# ML estimates for possibly hypothetical materials (not calculations)

At the ML-r²SCAN+rVV10 level, amorphous W85Co15 oxynitride with 35% N (remark: a learned potential made the glass) shows a formation energy of -1.62 eV/atom.
According to ML-r2SCAN, Ga3Ti3La3Ca6O5 (#123) has an estimated band gap of 0.00 eV.
At the ML-r²SCAN+rVV10 level, N16H10O10Zn2 (#2) shows an electron effective mass of 15.6 m_e.
At the ML-r2SCAN level, a (112)-oriented surface of CrNb3ZrC4 (#129) shows a surface energy of 2.23 J/m2.
According to ML-r²SCAN+rVV10, 2L-TaRuSe4 (remark: this method failed a lab check) has a work of separation of 0.360 J/m².
According to an ML model of a dielectric-dependent hybrid+SOC, the interface of LaAl0.25Sc0.75O3 with BaGeO3 on a (001) KTaO3 substrate (remark: this method failed a lab check) has an electron barrier from the first layer into the second of -4.04 eV.
At the ML-r2SCAN level, K2SnAs2 (Ibam) shows a shear modulus of 8.4 GPa.
According to ML-r2SCAN, the (131) surface of Nd6AgAs2S6 (C2/m) has a surface energy of 0.60 J/m2.
According to ML-r2SCAN, NbSm3B4C3 (#164) has a shear modulus of 126 GPa.
At the ML-r2SCAN level, a (201)-oriented surface of Y13Lu3O24 (#5) shows a surface energy of 1.24 J/m2.
At the ML-r²SCAN+rVV10 with HSE06 band edges level, a film of orthorhombic LaYO3(001) on cubic BaSnO3(110) shows a valence offset (film less substrate) of 0.64 eV.
According to ML-r2SCAN, DyY3Hf4O14 (P-1) has a static dielectric constant of 23.9.
According to ML-r²SCAN+rVV10, cubic LaB6(111)/chalcopyrite MgGeAs2(110) (remark: this method failed a lab check) has a work of separation of 0.96 J/m².
According to ML-PBEsol, Al6Ag4Zn (#187) has a resistivity at 300 K of 12.3 μΩ cm.
At the ML-r²SCAN+rVV10 with HSE06 band edges level, SnSe monolayer on a NiSi2(111) electrode (remark: this method failed a lab check) shows an electron barrier of 0.82 eV.
According to ML-r2SCAN, SrMn2AsP (I4mm) has an electron effective mass of 0.74 m_e.
At the ML-r²SCAN with HSE06 band edges level, FeSn/AlN(10-10) (remark: this method failed a lab check) shows an electron barrier of 2.68 eV.
At the ML-HSE06 level, a (110)-oriented surface of RhZnI5 (#15) (from the bulk band edges) shows an ionization potential of 6.49 eV.
According to ML-r²SCAN with HSE06 band edges, ScZn/Si(100), with Cl segregation (remark: this method failed a lab check) has an electron barrier of 0.17 eV.
According to ML-HSE06+SOC, In0.75Al0.25P/MgS on GaAs(001) (remark: this method failed a lab check) has an electron barrier from the first layer into the second of 0.39 eV.
According to ML-r²SCAN+U, TiNaK2F6 (#71) has a formation energy of -3.37 eV/atom.
At the ML-r²SCAN with HSE06 band edges level, Tl_Sr in SnCaSr (#11) (in the growth that favours it most) (remark: further charges may be stable) shows a formation energy with Fermi level in mid gap of 1.17 eV.
At the ML-r2SCAN level, HPSe2 (P21) shows a shear modulus of 5.6 GPa.
At the ML-r²SCAN and r²SCAN+rVV10 level, PbC10N2H8Cl2 (P1) shows an electronic permittivity of 3.47.
At the ML-r²SCAN+U and HSE06 level, Pd2RbKO4 (#12) shows an electronic permittivity of 4.22.
According to ML-r2SCAN, a (11-22)-oriented surface of Pb3La5 (#193) has a work function of 3.08 eV.
According to ML-r²SCAN+rVV10, V_Hg⁰ in Hg2In4Te3Se3Br4 (#8) (Hg-rich) has a formation energy of 1.55 eV.
According to ML-HSE06+SOC, the interface of In0.5Al0.5As0.625P0.375 with In0.125Al0.875As0.6875Sb0.3125 on a (001) In0.5625Al0.0625Ga0.375As substrate (remark: this method failed a lab check) has an electron barrier from the first layer into the second of 0.22 eV.
At the ML-r²SCAN+rVV10 with HSE06 band edges level, a NaCl-type InTe(110) contact to tetragonal PbTiO3(100) (remark: this method failed a lab check) shows an electron barrier of 0.89 eV.
At the ML-r²SCAN+rVV10 with HSE06 band edges level, an orthorhombic HfSi(110) contact to t-ZrO2(001) (remark: this method failed a lab check) shows an electron barrier of 1.14 eV.
At the ML-r2SCAN level, a single B ↔ Y site swap in YB3O6 (yttrium metaborate) (#15) (charge: 0) shows an energy to exchange two nearby atoms of 5.88 eV.
According to ML-DD-RSH-CAM, Sb_Te in Zn4TeSe3 (#160) (remark: further charges may be stable) has a transition level above valence band (+1/0) of 0.26 eV.